Tl(0001) on Si2N2O(010) (sinoite structure) by ML-r2SCAN+rVV10 with HSE06 band edges → n-type Schottky barrier 4.14 eV
Os (0001) on top of YVO4 (100) (zircon structure) by ML-r2SCAN+rVV10 with HSE06 band edges → n-type Schottky barrier 0.59 eV
Ni (111) on top of Si2N2O (110) (sinoite structure) by ML-r2SCAN+rVV10 with HSE06 band edges → n-type Schottky barrier 4.26 eV
Al3Sc (111) on top of LiCl (001) (rock salt structure) by ML-r2SCAN+rVV10 with HSE06 band edges → n-type Schottky barrier 3.82 eV
Na (110) on top of ZnTiO3 (0001) (ilmenite structure) by ML-r2SCAN+rVV10 with HSE06 band edges → n-type Schottky barrier 0.77 eV
Rh (001) on top of Na2O (110) (antifluorite structure) by ML-r2SCAN+rVV10 with HSE06 band edges → n-type Schottky barrier 0.97 eV
CuAu (101) on top of KCl (001) (rock salt structure) by ML-r2SCAN+rVV10 with HSE06 band edges → n-type Schottky barrier 3.15 eV
Ir(111) on KTaO3(110) (cubic perovskite structure) by ML-r2SCAN+rVV10 with HSE06 band edges → n-type Schottky barrier 0.14 eV
Pd (111) on top of GeO2 (100) (rutile structure) by ML-r2SCAN+rVV10 with HSE06 band edges → n-type Schottky barrier 0.00 eV
Cu3Au(111) on SrO(110) (rock salt structure) by ML-r2SCAN+rVV10 with HSE06 band edges → n-type Schottky barrier 1.96 eV
Zn (0001) on top of LiCl (110) (rock salt structure) by ML-r2SCAN+rVV10 with HSE06 band edges → n-type Schottky barrier 3.93 eV
Cu(111) on YF3(001) (β-YF3 structure) by ML-r2SCAN+rVV10 with HSE06 band edges → n-type Schottky barrier 4.50 eV
Sn (100) on top of Hf-terminated SrHfO3 (101) (orthorhombic perovskite structure) by ML-r2SCAN+rVV10 with HSE06 band edges → n-type Schottky barrier 2.40 eV
CuZn (110) on top of CaZrO3 (001) (orthorhombic perovskite structure) by ML-r2SCAN+rVV10 with HSE06 band edges → n-type Schottky barrier 1.93 eV
Mg(0001) on CaF2(110) (fluorite structure) by ML-r2SCAN+rVV10 with HSE06 band edges → n-type Schottky barrier 2.69 eV
Au (111) on top of ThO2 (111) (fluorite structure) by ML-r2SCAN+rVV10 with HSE06 band edges → n-type Schottky barrier 3.35 eV
Os(0001) on V2O5(001) (shcherbinaite structure) by ML-r2SCAN+rVV10 with HSE06 band edges → n-type Schottky barrier 0.47 eV
La(001) on SrHfO3(001) (orthorhombic perovskite structure) by ML-r2SCAN+rVV10 with HSE06 band edges → n-type Schottky barrier 0.88 eV
Sr (001) on top of Mg-terminated KMgF3 (001) (cubic perovskite structure) by ML-r2SCAN+rVV10 with HSE06 band edges → n-type Schottky barrier 1.84 eV
Fe (110) on top of Na2O (110) (antifluorite structure) by ML-r2SCAN+rVV10 with HSE06 band edges → n-type Schottky barrier 0.28 eV
Fe (110) on top of Y2Si2O7 (111) (thortveitite structure) by ML-r2SCAN+rVV10 with HSE06 band edges → n-type Schottky barrier 2.19 eV
CoAl (110) on top of Sr-terminated SrZrO3 (010) (orthorhombic perovskite structure) by ML-r2SCAN+rVV10 with HSE06 band edges → n-type Schottky barrier 1.93 eV
Hf (0001) on top of CaZrO3 (001) (orthorhombic perovskite structure) by ML-r2SCAN+rVV10 with HSE06 band edges → n-type Schottky barrier 0.86 eV
In (101) on top of ZnTiO3 (0001) (ilmenite structure) by ML-r2SCAN+rVV10 with HSE06 band edges → n-type Schottky barrier 1.57 eV
Tl(0001) on Y2Si2O7(110) (thortveitite structure) by ML-r2SCAN+rVV10 with HSE06 band edges → n-type Schottky barrier 2.32 eV
Pd(111) on GeO2(0001) (quartz structure) by ML-r2SCAN+rVV10 with HSE06 band edges → n-type Schottky barrier 0.70 eV
NiAl (110) on top of KCl (001) (rock salt structure) by ML-r2SCAN+rVV10 with HSE06 band edges → n-type Schottky barrier 3.65 eV
Ir(111) on SiC(110) (zinc blende structure) by ML-r2SCAN+rVV10 with HSE06 band edges → n-type Schottky barrier 0.90 eV
Ir (001) on top of LiCl (001) (rock salt structure) by ML-r2SCAN+rVV10 with HSE06 band edges → n-type Schottky barrier 4.24 eV
Ni (001) on top of Y2Si2O7 (110) (thortveitite structure) by ML-r2SCAN+rVV10 with HSE06 band edges → n-type Schottky barrier 2.46 eV
Zr (0001) on top of WO3 (−101) (monoclinic tungsten trioxide structure) by ML-r2SCAN+rVV10 with HSE06 band edges → n-type Schottky barrier -0.01 eV
Ba (110) on top of AlF3 (11−20) (rhombohedral trifluoride structure) by ML-r2SCAN+rVV10 with HSE06 band edges → n-type Schottky barrier 1.73 eV